Please note that all values here are machine-learned estimates of the indicated method's results, not actual calculations or measurements. Some random noise has been added.

The entry for the vacancy-centred BiTeV cluster in Si-I records the ML-predicted HSE cluster binding energy (isolated neutral vacancy and dopants minus the neutral cluster) as 4.8 eV.
The ML-predicted HSE data give the binding energy for neutral pair from neutral constituents (positive if bound) for the Ru_i–Cr_i center in zincblende SiGe (compositionally ordered alloy) as 1.06 eV.
This section concerns an extra Ti atom between lattice sites added to the N4V complex in Ge (remark: all defects neutral), whose incremental interstitial binding energy in ML-predicted HSE is 2.8 eV.
For reference, the ML-predicted HSE pairing energy (energy released on pairing) for neutral defects for a F interstitial paired with a H interstitial (Fᵢ–Hᵢ) in zinc-blende Si₀.₅Ge₀.₅ (ordered arrangement of the alloy atoms) is about 1.5 eV.
The ML-predicted HSE sequential binding energy (energy with which the preformed neutral cluster holds one further neutral interstitial) for a vacant site bordered by two Sn in substitutional positions in silicon-I after capturing Ru at an interstitial site is 2.57 eV.
For substitutional Sr neighboring substitutional Re (SrSi–ReSi) in silicon-I, the binding energy (positive if they attract) (between neutral defects) expected from ML-predicted HSE is about 1.8 eV.
For reference, the ML-predicted HSE binding energy for neutral pair from neutral constituents (positive if bound) for the fluorine–iron complex (F_i–Fe_Si) in diamond cubic elemental silicon is 1.1 eV.
For the defect in diamond cubic Si (Fd-3m) made by adding the Ag_i defect to a complex of one vacancy and four N on adjoining lattice sites, the trap binding energy (last interstitial only, all species neutral, positive if trapped) at the ML-predicted HSE level of theory is 1.8 eV.
In the ML-predicted HSE description of a complex of Si-site Sb and Si-site Zn in zinc-blende SiGe (F-43m, atomically ordered alloy), the binding energy (positive if they attract) (between neutral defects) is 1.6 eV.
ML-predicted HSE | a complex of substitutional arsenic and substitutional platinum in silicon | complex binding energy (neutral pair from neutral constituents, positive means attraction) | 1.5 eV
ML-predicted HSE | the (Na_Ge + Fe_Ge) complex in diamond-cubic Ge (Fd3̄m) | binding energy Eb (positive = bound) for neutral defects | 1.46 eV
Density functional theory with ML-predicted HSE puts the binding energy E_b (> 0 is attractive) for neutral defects for the Cl_i–Ag_i complex in Ge at 0.8 eV.
Note on the vacancy-dopant cluster Sn2V in α-germanium (remark: all defects neutral): total vacancy-dopant binding energy with ML-predicted HSE is about 1.3 eV.
Evaluating the interstitial detachment energy (cost of moving the added interstitial far from the cluster, all species neutral) for the complex formed when the Zn interstitial joins a vacancy whose nearest neighbours include one Zn in elemental silicon with ML-predicted HSE gives 4.3 eV.
The ML-predicted HSE number for the incremental binding energy (separate cluster and interstitial minus the combined complex, all neutral) of Fe at an interstitial site attached to the Be2V cluster in silicon is about 2.4 eV.
In the case of interstitial Pd added to a vacancy decorated with three N on adjacent substitutional sites in diamond cubic Si, the interstitial binding energy (relative to the existing neutral cluster and a distant neutral interstitial, positive if bound) from ML-predicted HSE is about 1.7 eV.
Within ML-predicted HSE, the trap binding energy (last interstitial only, all species neutral, positive if trapped) for an extra C atom between lattice sites bound to a complex of one vacancy and one N on adjoining lattice sites in Ge comes to 3.6 eV.
For the defect in diamond cubic Si (Fd-3m) made by adding the Pt_i defect to the vacancy-centred Bi2V cluster (remark: all defects neutral), ML-predicted HSE gives the interstitial-to-cluster binding energy as 2.4 eV.
